Estimated by a model fitted to DFT

| compound | functional | remark | work of separation [J/m^2] |
|---|---|---|---|
| Mo(110)/Ni3C(01-12) | ML-predicted r2SCAN+rVV10 | - | 5 |
| Pnma SnSe(100) on P-4m2 InGaSb2(112) [zincblende (110)] | ML-predicted r2SCAN+rVV10 | - | 0.3 |
| Th(111)/Nb3Ge(111) | ML-predicted r2SCAN+rVV10 | - | 3 |
| Li(110)/TiAl(001) | ML-predicted r2SCAN+rVV10 | - | 2.3 |
| Ti2AlN(10-10)/HfSiO4(110) | ML-predicted r2SCAN+rVV10 | this method failed a lab check: work of separation | 1.1 |
| Pm-3m YAg(100) on P-3m1 MgCl2(0001) | ML-predicted r2SCAN+rVV10 | this method failed a lab check: work of separation | 0.3 |
| IrSi(101)/Pt(111) | ML-predicted r2SCAN+rVV10 | - | 4.1 |
| Fm-3m VN(100) on Fm-3m CsF(100) | ML-predicted r2SCAN+rVV10 | this method failed a lab check: work of separation | 0.6 |
| Cu(111)/TaN-terminated Ta2N(10−11) | ML-predicted r2SCAN+rVV10 | this method has passed no lab check, and failed one on pairs that react | 2.6 |
| Cr2AlC(0001)/CrO2(110) | ML-predicted r2SCAN+rVV10 | - | 3 |
| Cs2HgO2(110)/AlGaN2(010) [wurtzite (10-10)] | ML-predicted r2SCAN+rVV10 | - | 0.9 |
| TlBiS2(01-12)/Ba2Bi2O5(100) | ML-predicted r2SCAN+rVV10 | - | 0.8 |